Machine-learning estimates, not calculations

Formula; Theory; Remark; Work of separation W_sep [J/m^2]
rhombohedral Mo3Te4 (01-12) deposited on hexagonal NiAs (10-10); ML-estimated r²SCAN+rVV10; -; 0.77
cubic TmAu (100) deposited on cubic GaN (110); ML-estimated r²SCAN+rVV10; this method failed a lab check: work of separation; 2.79